compound	symmetry	functional	modulus of rigidity [GPa]
RhTi6N4	Cmcm	ML-r2SCAN	133
CaPd2Au	R-3m	ML-r2SCAN	40.4